Machine-learning estimates, not calculations

cubic calcium fluoride, S–Na complex (S_{F}–Na_{i}) / ML-estimated DFT-HSE06 / pairing energy (S_{F}^3+ + Na_{i}^+ ⇌ (S_{F}–Na_{i})^4+, positive means attraction): -0.87 eV
α-SnO (P4/nmm), Ge on Sn's site next to a vacancy of O / ML-predicted DFT-HSE06 / pairing energy (Ge_{Sn}^0 + V_{O}^0 ⇌ (Ge_{Sn}–V_{O})^0, positive means attraction): 0.13 eV
alpha-quartz SiO2 (P3221), Al on Si's site next to N on O's site / ML-predicted DFT-HSE06 / pairing energy (Fermi level at the conduction band minimum, positive means attraction): -1.78 eV
alpha-quartz germanium dioxide, F–Zn complex (F_{O}–Zn_{Ge}) / ML-estimated DFT-HSE06 / pairing energy (F_{O}^+ + Zn_{Ge}^0 ⇌ (F_{O}–Zn_{Ge})^+, positive means attraction): 1.26 eV